BiBO3 (P-4), B and O on each other's sites, charge: 0 by ML-DFT-r2SCAN -> formation energy of a close antisite pair 9.40 eV
AgAlSi3O8 (P-1), Ag–Al antisite pair, charge: 0 by ML-DFT-r2SCAN -> formation energy of a close antisite pair 3.02 eV
C14H18O7 (P21), H and C on each other's sites, charge: 0 by ML-DFT-r2SCAN -> formation energy of a close antisite pair 0.47 eV
Hg5In2S8 (C2), Hg–In antisite pair, charge: 0 by ML-r2SCAN+rVV10 -> formation energy of a close antisite pair 0.30 eV
Sc2SiSe (Cmcm), Sc–Si antisite pair, charge: 0 by ML-DFT-r2SCAN -> formation energy of a close antisite pair 4.87 eV
Mg2HgZnS4 (I-42m), Zn and Hg on each other's sites, charge: 0 by ML-DFT-r2SCAN -> formation energy of a close antisite pair 0.00 eV
C13H13N3O2 (P2_1), C–N antisite pair, charge: 0 by ML-DFT-r2SCAN -> formation energy of a close antisite pair 0.85 eV
Cr3As3S2 (P4_2/nbc), S–Cr antisite pair, charge: 0 by ML-DFT-r2SCAN -> formation energy of a close antisite pair 4.51 eV